orthorhombic AlInN₂(100) [wurtzite (11-20)] grown on zinc-blende BeTe(110), lattice match 2 by ML-r²SCAN+rVV10 with HSE06 band edges → valence band offset (AlInN₂ relative to BeTe) -1.3 eV
cubic Ge(111) grown on orthorhombic Mg₂SiO₄(010), lattice match 2 by ML-r²SCAN+rVV10 with HSE06 band edges → valence band offset (Ge relative to Mg₂SiO₄) 4.0 eV
cubic GaAs(100) grown on orthorhombic Rb₂S₃(110), lattice match 2 by ML-r²SCAN+rVV10 with HSE06 band edges → valence band offset (GaAs relative to Rb₂S₃) 0.8 eV
cubic BP(110) grown on cubic Ge(100) by ML-r²SCAN+rVV10 with HSE06 band edges → valence band offset (BP relative to Ge) -0.9 eV